ML-DFT-r2SCAN predicts that Zn34YNa3Cs2 in #163 has a reflectance (550 nm) of 68.9 %.
ML-DFT-r2SCAN predicts that Ca3Pd2P3 in Cmcm has a Young's modulus of 109 GPa.
ML-r²SCAN+rVV10 shifted to the HSE06 gap gives TiRaNa2Te4 in #121 a Abbe number of 5.18.
ML-r²SCAN+rVV10 gives C9H10N2Se in P-1 a density of 1.70 g/cm³.
ML-DFT-r2SCAN gives Ni18CoLa2Ba in #8 a wavelength (dip in reflectance) of 515 nm.
ML-DFT-r2SCAN gives Mo3Ni2In3 in P-62m a rms Fermi velocity of 2.57 ×10⁵ m/s.
ML-DFT-r2SCAN gives PdTbSb in #216 a size of hydrostatic d of 0.02 pC/N.
ML-DFT-r2SCAN gives Rb2KRuF6 in C2/m a hole density of states mass of 22.4 m_e.